formula	functional	remark	electron barrier [eV]
RuB2 on top of Ga2AsP (110)	ML-r2SCAN with HSE06 band edges	this method failed a lab check	0.99